Machine-learning estimates, not calculations

Q: What does ML-r2SCAN+rVV10 give for emplectite BiCuS2(001) covered by hexagonal TiB2(10-12) (remark: this method failed a lab check: work of separation)?
A: The W_sep is 3.01 J m-2.

Q: What does ML-r2SCAN+rVV10 give for Im-3m Li(110) on Fd-3m PrMg2(110)?
A: The W_sep is 1.31 J m-2.

Q: What does ML-r2SCAN+rVV10 give for orthorhombic Ba2ZnSb2(011) covered by C15 HfMo2(110) (remark: this method failed a lab check: work of separation)?
A: The W_sep is 2.06 J m-2.

Q: What does ML-r2SCAN+rVV10 give for tetragonal Ba2Nb5O9(001) covered by monoclinic Hf2Te(001)?
A: The W_sep is 1.11 J m-2.

Task: estimate the ML-r2SCAN+rVV10 result for cubic TiCoSb(110) covered by orthorhombic Sr2PdO3(001).
Answer: W_sep 1.46 J m-2

Task: estimate the ML-r2SCAN+rVV10 result for orthorhombic BaI2(100) covered by cubic ZrN(100) (remark: this method failed a lab check: work of separation).
Answer: W_sep 0.49 J m-2

Q: What does ML-r2SCAN+rVV10 give for rhombohedral MoS2(0001) covered by monoclinic CaGa4O7(100)?
A: The W_sep is 0.48 J m-2.

Task: estimate the ML-r2SCAN+rVV10 result for Ibam V6Si5(110) on Immm Li2PdO2(001) (remark: this method failed a lab check: work of separation).
Answer: W_sep 1.18 J m-2

Q: What does ML-r2SCAN+rVV10 give for cubic ThN(111) covered by orthorhombic Nb2B3(010)?
A: The W_sep is 3.41 J m-2.

Task: estimate the ML-r2SCAN+rVV10 result for trigonal SrMg2As2(10-11) covered by tetragonal Sr2ZnN2(001).
Answer: W_sep 0.75 J m-2

Q: What does ML-r2SCAN+rVV10 give for NaCl-type ThGe(100) covered by hexagonal PtSn(10-11)?
A: The W_sep is 2.68 J m-2.

Q: What does ML-r2SCAN+rVV10 give for rhombohedral CaCO3(0001) covered by rhombohedral PdCoO2(0001) (remark: this method failed a lab check: work of separation)?
A: The W_sep is 1.11 J m-2.